Estimated by a model fitted to DFT

Within ML-estimated HSE06, a Ga–Ga defect pair (Ga_{Si}–Ga_{C}) in 4H-SiC (remark: shallow levels aren't counted) is found to have a (2+/+) thermodynamic transition level below the conduction band edge of 3.03 eV.

A S–Mo defect pair (S_{O}–Mo_{Ge}) in hexagonal GeO2 was studied in estimated HSE06 (remark: shallow levels aren't counted), where its (2+/+) thermodynamic transition level below the conduction band edge equals 2.96 eV.

Within ML-estimated HSE06, a Na–Be defect pair (Na_{Hf}–Be_{Si}) in zircon-type HfSiO4 (remark: shallow levels aren't counted) is found to have a (3-/4-) thermodynamic transition level below the conduction band edge of 4.68 eV.

Within ML-predicted HSE06, In on Hf's site next to La on Hf's site in monoclinic HfO2 (space group P21/c) (remark: shallow levels aren't counted) is found to have a (0/2-) thermodynamic transition level below the conduction band edge of 4.38 eV.

Within ML-HSE06, Ca on Al's site next to Nb on Al's site in wurtzite AlN (space group P63mc) (remark: shallow levels aren't counted) is found to have a (2+/+) thermodynamic transition level below the conduction band edge of 5.41 eV.

Within ML-HSE06, a Sr–Ge defect pair (Sr_{Ti}–Ge_{Ti}) in anatase TiO2 (remark: shallow levels aren't counted) is found to have a (0/2-) thermodynamic transition level below the conduction band edge of 2.17 eV.

Interstitial K next to interstitial O in α-Al2O3 (space group R-3c) was studied in estimated HSE06 (remark: shallow levels aren't counted), where its (2+/+) thermodynamic transition level below the conduction band edge equals 7.34 eV.

Within ML-predicted HSE06, a Li–Si defect pair (Li_{i}–Si_{Zn}) in cubic ZnTe (remark: shallow levels aren't counted) is found to have a (+/-) thermodynamic transition level below the conduction band edge of 0.45 eV.

A Li–Cl defect pair (Li_{i}–Cl_{Te}) in zinc-blende CdTe (space group F-43m) was studied in ML-estimated HSE06 (remark: shallow levels aren't counted), where its (2+/0) thermodynamic transition level below the conduction band edge equals 0.13 eV.

A Ti–Cd defect pair (Ti_{W}–Cd_{W}) in 2H-WS2 (space group P6_3/mmc) was studied in ML-predicted HSE06 (remark: shallow levels aren't counted), where its (-/2-) thermodynamic transition level below the conduction band edge equals 0.76 eV.

Lu on Sn's site next to Nb on Sn's site in rutile SnO2 (space group P42/mnm) was studied in ML-predicted HSE06 (remark: shallow levels aren't counted), where its (+/0) thermodynamic transition level below the conduction band edge equals 2.49 eV.

Si on Zr's site next to interstitial Be in monoclinic ZrO2 (space group P21/c) was studied in ML-estimated HSE06 (remark: shallow levels aren't counted), where its (-/2-) thermodynamic transition level below the conduction band edge equals 0.21 eV.

Within surrogate HSE06, a N–Al defect pair (N_{O}–Al_{Zn}) in zincite (ZnO) (remark: shallow levels aren't counted) is found to have a (+/0) thermodynamic transition level below the conduction band edge of 1.96 eV.

Within ML-estimated HSE06, an Y–Se defect pair (Y_{B}–Se_{As}) in c-BAs (remark: shallow levels aren't counted) is found to have a (+/-) thermodynamic transition level below the conduction band edge of 0.12 eV.

Within ML-estimated HSE06, a Ta–As defect pair (Ta_{Ga}–As_{Ga}) in zinc-blende GaAs (space group F-43m) (remark: shallow levels aren't counted) is found to have a (3+/2+) thermodynamic transition level below the conduction band edge of 1.29 eV.

Within ML-HSE06, an In–Cu defect pair (In_{Si}–Cu_{Si}) in diamond cubic Si (remark: shallow levels aren't counted) is found to have a (0/-) thermodynamic transition level below the conduction band edge of 0.51 eV.

As on Ga's site next to Y on Ga's site in wurtzite GaN (space group P63mc) was studied in ML-HSE06 (remark: shallow levels aren't counted), where its (2+/0) thermodynamic transition level below the conduction band edge equals 0.76 eV.

A Mo–B defect pair (Mo_{Ti}–B_{Ti}) in tetragonal SrTiO3 was studied in estimated HSE06 (remark: shallow levels aren't counted), where its (+/0) thermodynamic transition level below the conduction band edge equals 0.67 eV.

Within surrogate HSE06, a Fe–Li defect pair (Fe_{i}–Li_{Ga}) in zinc-blende GaP (remark: shallow levels aren't counted) is found to have a (-/2-) thermodynamic transition level below the conduction band edge of 0.18 eV.

Within ML-estimated HSE06, an O–Be defect pair (O_{Ga}–Be_{Ga}) in beta-Ga2O3 (space group C2/m) (remark: shallow levels aren't counted) is found to have a (2+/+) thermodynamic transition level below the conduction band edge of 3.48 eV.

Within estimated HSE06, a Na–C defect pair (Na_{Mo}–C_{S}) in molybdenite (MoS2) (space group P6_3/mmc) (remark: shallow levels aren't counted) is found to have a (2-/3-) thermodynamic transition level below the conduction band edge of 0.18 eV.

Within surrogate HSE06, a H–Be defect pair (H_{i}–Be_{i}) in alpha-quartz SiO2 (space group P3_221) (remark: shallow levels aren't counted) is found to have a (3+/+) thermodynamic transition level below the conduction band edge of 5.62 eV.

An As–Al defect pair (As_{O}–Al_{Y}) in C-type Y2O3 was studied in surrogate HSE06 (remark: shallow levels aren't counted), where its (2+/+) thermodynamic transition level below the conduction band edge equals 3.43 eV.